Estimates for ideal, clean interfaces

Task: estimate the ML-r²SCAN+rVV10 result for La(0001) (P63/mmc)/BaAgSb(0001) (P63/mmc) (remark: this method failed a lab check: work of separation).
Answer: W_sep 1.07 J m-2

Task: estimate the ML-r²SCAN+rVV10 result for Cu(001) on KBr(110) (rock salt structure) (remark: this method failed a lab check: a work of adhesion's change between two substrates).
Answer: W_sep 0.49 J m-2

Q: What does ML-r²SCAN+rVV10 give for Ir(100) (Fm-3m)/Co2MnSi(110) (Fm-3m)?
A: The W_sep is 5.38 J m-2.

Q: What does ML-r²SCAN+rVV10 give for Sr3GeO(100) (Pnma)/La2O2Se(0001) (P-3m1)?
A: The W_sep is 0.62 J m-2.

Q: What does ML-r²SCAN+rVV10 give for CaSnO3(010) (Pnma)/Sr2Sn(001) (Pnma)?
A: The W_sep is 1.78 J m-2.

Task: estimate the ML-r²SCAN+rVV10 result for Cu(100) (Fm-3m)/Li2Te(110) (Fm-3m) (remark: this method failed a lab check: work of separation).
Answer: W_sep 1.08 J m-2

Q: What does ML-r²SCAN+rVV10 give for TiGe2(111) (Fddd)/TmAu(100) (Pm-3m)?
A: The W_sep is 2.78 J m-2.

Q: What does ML-r²SCAN+rVV10 give for P-4m2 InGaSb2(001) [zincblende (100)] on Fd-3m C(100)?
A: The W_sep is 2.07 J m-2.

Q: What does ML-r²SCAN+rVV10 give for Fm-3m SrF2(110) on P-4m2 AlGaAs2(001) [zincblende (100)]?
A: The W_sep is 0.4 J m-2.

Task: estimate the ML-r²SCAN+rVV10 result for TbNiSb(100) (F-43m)/RbSmSe2(10-14) (R-3m).
Answer: W_sep 1.23 J m-2

Q: What does ML-r²SCAN+rVV10 give for Fm-3m CoSi2(110) on Fm-3m YH2(111)?
A: The W_sep is 2.31 J m-2.

Q: What does ML-r²SCAN+rVV10 give for HfPdSn(110) (F-43m)/MgH2(110) (P42/mnm)?
A: The W_sep is 1.63 J m-2.

Q: What does ML-r²SCAN+rVV10 give for TaSi2(10-10) (P6422)/NdCd(110) (Pm-3m)?
A: The W_sep is 2.79 J m-2.

Q: What does ML-r²SCAN+rVV10 give for Fm-3m Ac(111) on Fm-3m NiSi2(111)?
A: The W_sep is 3.06 J m-2.

Task: estimate the ML-r²SCAN+rVV10 result for La(0001) (P63/mmc)/TaS3(10-1) (P21/m).
Answer: W_sep 2.58 J m-2

Task: estimate the ML-r²SCAN+rVV10 result for Ni3Se2(10-11) (R32)/PbSe(110) (Fm-3m) (remark: this method failed a lab check: work of separation).
Answer: W_sep 0.9 J m-2